MgYb2O4 (space group Fd-3m) by ML-HSE06 hybrid DFT (remark: without LO-TO splitting) → highest optical phonon frequency at Γ 597 cm-1